Estimates for ideal, clean interfaces

| Crystal | Method | Remark | Result |
|---|---|---|---|
| Ta(100) (Im-3m)/Nb2Se(100) (C2/m) interface | ML-predicted r²SCAN+rVV10 | - | work per unit area to separate the interface into two free surfaces 3.12 J m⁻² |
| ThRh3(100) (Pm-3m)/Cu2O(110) (Pn-3m) interface | ML-predicted r²SCAN+rVV10 | this method failed a lab check: work of separation | work per unit area to separate the interface into two free surfaces 2.73 J m⁻² |
| Fe3Si(110) (Fm-3m)/RbCl(110) (Fm-3m) interface | ML-predicted r²SCAN+rVV10 | this method failed a lab check: work of separation | work per unit area to separate the interface into two free surfaces 0.41 J m⁻² |
| Ba4As2O(001) (I4/mmm)/Y2Si2O7(110) (C2/m) interface | ML-predicted r²SCAN+rVV10 | - | work per unit area to separate the interface into two free surfaces 0.85 J m⁻² |
| Fm-3m Co2FeAl(100) on Fm-3m TaC(100) | ML-predicted r²SCAN+rVV10 | - | work per unit area to separate the interface into two free surfaces 3.14 J m⁻² |
| F-43m AlAs(110) on I4/m Ba2CaWO6(110) | ML-predicted r²SCAN+rVV10 | - | work per unit area to separate the interface into two free surfaces 1.21 J m⁻² |
| P63/mcm Ti5Si3(10-10) on I-42d CuBS2(101) | ML-predicted r²SCAN+rVV10 | this method failed a lab check: work of separation | work per unit area to separate the interface into two free surfaces 2.83 J m⁻² |
| Fm-3m Au(110) on Pmmn Cu3Al(001) | ML-predicted r²SCAN+rVV10 | - | work per unit area to separate the interface into two free surfaces 3.04 J m⁻² |
| NbN(100) (Fm-3m)/NdZn(110) (Pm-3m) interface | ML-predicted r²SCAN+rVV10 | - | work per unit area to separate the interface into two free surfaces 2.02 J m⁻² |
| ThSe2(101) (Pnma)/BaS(100) (Fm-3m) interface | ML-predicted r²SCAN+rVV10 | - | work per unit area to separate the interface into two free surfaces 0.33 J m⁻² |
| Co(0001) on Nb-ended Nb2AlC(0001) (211 MAX structure) | ML-predicted r²SCAN+rVV10 | this method has passed no lab check, and failed one on pairs that react | reversible work per unit area to separate the interface into two free surfaces 5.21 J m⁻² |
| HoRh(100) (Pm-3m)/TaSi2(10-10) (P6_422) interface | ML-predicted r²SCAN+rVV10 | - | work per unit area to separate the interface into two free surfaces 4.63 J m⁻² |